Machine-learning estimates, not calculations

At the ML-predicted r²SCAN+rVV10 level, a SrMg(110)/hexagonal ZnS(10-10) stack (remark: this method failed a lab check: work of separation) shows a work of interfacial separation of 1.23 J m-2.